Re: ML-estimated a lattice parameter of Ca3Ga2Ti3O12 (space group Ia-3d, #230)
It's 10.89 Å. Re: ML-estimated band gap of CsAgZnS2
It's 3.36 eV. Re: ML-estimated band gap of Cs2SnI4.35Cl1.65
It's 1.64 eV. Re: ML-estimated band gap of Li0.3Ag0.7TaO3
It's 3.56 eV. Re: ML-estimated highest zone-centre phonon frequency of Bi1.59Sb0.41Te3
It's 140 wavenumbers. Re: ML-estimated volume per atom of Ba4Au3O20
It's 15.3 Å³. Re: ML-estimated direct band gap of Sn0.89In0.11S
It's 1.43 eV. Re: ML-estimated highest zone-centre phonon frequency of Hf2Sc3As3O16
It's 890 wavenumbers.